Machine-learning estimates, not calculations

4H-carborundum, interstitial vanadium neighboring interstitial vanadium by ML-estimated HSE06 → binding energy (positive if they attract) (between neutral defects) 2.07 eV